Properties predicted by machine learning for known or invented materials (not simulated directly)

At the ML-DFT (r2SCAN) level, tetragonal AuPdAgAlSc12 in I-4m2, #119 shows a volume-specific absorption cross-section σ_abs/V of a small sphere in H₂O (700–1350 nm) of 5.30 μm²/μm³.

According to ML-DFT (r2SCAN), NbRuGe in P-62m has a largest phonon frequency in the Brillouin zone of 292 1/cm.

According to ML-r2SCAN shifted to the HSE06 gap, orthorhombic MgSnSrSe3 in Pnma, #62 has a Δn at 589 nm of 0.27.

According to ML-r2SCAN+U, cubic Mn4Ba3GdO12 in Im-3, #204 has a degree of spin polarisation at the Fermi energy of 99 %.

According to ML-r2SCAN+rVV10 and HSE06, triclinic MnC6B2H4I2 in P-1, #2 has a band center of the strongest IR absorption of 1176 1/cm.

According to ML-r2SCAN+rVV10, tetragonal SnHg2Se4 in I-4, #82 (absolute temperature 300 K) has a lattice contribution to the thermal conductivity of 0.96 W m-1 K-1.

At the ML-r2SCAN+U level, trigonal NiMgK2Si2O7 in P312, #149 shows a ⟨ωph⟩ of 419 1/cm.

At the ML-r2SCAN+rVV10 level, trigonal IrBaSi in P3m1, #156 shows a heat of formation with spin-orbit effects included of -0.72 eV per atom.

According to ML-DFT (r2SCAN), tetragonal S3Ge2 in P4/mbm, #127 (absolute temperature 300 K) has a phonon frequency at which cumulative κ_lat reaches 90% of the total of 164 1/cm.

At the ML-r2SCAN+rVV10 level, trigonal SnS in P3m1, #156 shows a vibrational Helmholtz free energy at 298 K of -41 meV/atom.

At the ML-r2SCAN+rVV10 and r2SCAN level, tetragonal BeMgSiSe4 in I-4, #82 shows a largest piezoelectric energy harvesting (PEH) figure of merit of 0.47 GPa.

At the ML-DFT (r2SCAN) level, Sr2Al6Ir3PdW4 in Pm shows a Pugh's ratio B/G of 2.01.